Surrogate-model predictions

compound; symmetry; system; method; remark; result
MgO; Fm-3m; substitutional F on the O site paired with the Ag-on-Mg substitution at nearest-neighbour distance; ML-predicted HSE06; -; neutral complex dissociation energy 5.07 eV
wurtzite GaN; -; nearest-neighbor pair of a C interstitial and Ge replacing a Ga atom; estimated HSE06; -; charge-conserving binding energy for Ge_Ga(+1) + C_i(+2) → Ge_Ga–C_i(+3) -1.12 eV
bulk 2H-MoS2; -; nearest-neighbour pair of Be substituting for Mo and Ca at a site normally held by Mo; estimated HSE06; shallow levels aren't counted; transition level above valence band (0/-1) 0.32 eV
InGaAs2; P-4m2; diffusing Mo interstitials in charge state +1, ordered zinc-blende; ML-predicted HSE06; -; energy barrier for diffusion (excluding formation) 0.86 eV
polar orthorhombic HfO2; Pca21; interstitial H and a single Fe interstitial on neighbouring sites; ML-HSE06; -; complex binding energy, Fe_i(+3) + H_i(+1) → Fe_i–H_i(+4) -0.44 eV
C; Fd-3m; C monovacancy immediately neighbouring substitutional B on the C site; surrogate HSE06; -; binding energy (positive if they attract) (B_C(-1) + v_C(+2) → B_C–v_C(+1)) 3.79 eV
monoclinic ZrO2; -; Ga occupying one Zr site directly beside substitutional W on the Zr site; ML-HSE06; -; binding energy (positive if they attract) (Fermi level at mid-gap) 0.74 eV
α-Al2O3; -; first-neighbour pair formed by substitutional Cd on the Al site and N on the O sublattice; estimated HSE06; -; stabilization energy of the pair in Cd_Al(0) + N_O(+2) → Cd_Al–N_O(+2) 2.25 eV
4H-SiC; P63mc; substitutional Mg on the Si site adjacent to Sb on the Si sublattice; estimated HSE06; shallow levels aren't counted; transition level above valence band (0/-1) 0.79 eV
diamond-cubic Ge; Fd-3m; Pd on Ge's site next to interstitial Na; ML-HSE06; -; binding energy of the -1 complex 0.7 eV
wurtzite AlN; -; substitutional In on the Al site and one Y atom in place of a host Al atom side by side; ML-predicted HSE06; shallow levels aren't counted; +1/0 ionization level above the VBM 0.13 eV
wurtzite BeO; -; Au(i) in the -1 charge state; estimated HSE06; -; migration enthalpy 1.05 eV
2H-WS2; P63/mmc; Ti_W-V_W complex; ML-HSE06; -; pair binding energy at total charge 0 0.81 eV
zinc-blende GaSb; -; interstitial vanadium diffusion, 2+ charge state; ML-DFT (r2SCAN); -; migration barrier 1.22 eV
rhombohedral LaAlO3; -; diffusing Ta interstitials, q = +2; estimated r2SCAN; -; migration enthalpy 1.89 eV
bixbyite In2O3; -; nearest-neighbour pair of Nb occupying one In site and Ge occupying one In site; estimated HSE06; -; binding energy for all-neutral constituents -0.48 eV
ZnO; P63mc; Mn migration by the vacancy mechanism, wurtzite, on Zn's site, paired with a vacancy of Zn, charge -1; ML-predicted HSE06; -; energy barrier for diffusion (excluding formation) 1.32 eV
rutile GeO2; P42/mnm; vacancy of Ge next to interstitial Be; ML-HSE06; -; binding energy of the -1 complex 4.97 eV
β-Si3N4; -; first-neighbour pair formed by Re on the Si sublattice and an empty N lattice site; ML-predicted HSE06; -; energy gain upon Re_Si(-1) + v_N(-1) → Re_Si–v_N(-2) 2.85 eV
beta-Ga2O3; C2/m; nearest-neighbour configuration of Fe at an interstitial site and an interstitial Cl atom; ML-predicted HSE06; -; binding energy when E_F lies at mid-gap -0.11 eV
InGaZnO4; P2/m; Lu_In substitutional defect paired with a single K atom replacing In at nearest-neighbour distance, an ordered alloy; ML-estimated HSE06; -; complex binding energy for total charge 0 0.17 eV
rutile SnO2; P42/mnm; complex of Mg in place of one Sn atom and Te in place of one O atom; ML-HSE06; -; binding energy for all-neutral constituents 3.04 eV
cubic Y2O3; Ia-3; nearest-neighbor pair of a Cu atom at an interstitial site and a Be atom occupying an Y site; ML-estimated HSE06; shallow levels aren't counted; +2/+1 level, VBM-referenced 0.98 eV
zinc-blende InP; -; nearest-neighbour pair of interstitial C and one Mn atom in an interstitial position; ML-HSE06; -; pair binding energy for a Fermi level at the conduction band's bottom 1.32 eV
SiGe, ordered as zinc blende (the real alloy is random); -; Au(i) in charge state 0; surrogate r2SCAN; -; migration barrier 0.48 eV
zinc-blende GaAs; -; nearest-neighbor pair of interstitial Fe and B replacing a Ga atom; ML-predicted HSE06; -; binding energy (positive if they attract) (between neutral defects) 0.12 eV
ZrSiO4; -; La_int in charge state +3, zircon-type; ML-estimated r2SCAN; -; long-range migration barrier 1.41 eV
WSe2; P63/mmc; Cr migration by the interstitial mechanism, bulk 2H, charge +1; ML-r2SCAN; -; activation energy for migration 1.05 eV
fluorite CaF2; -; N on F's site next to interstitial Co; estimated HSE06; shallow levels aren't counted; energy of the +1/0 transition above the valence band top 4.08 eV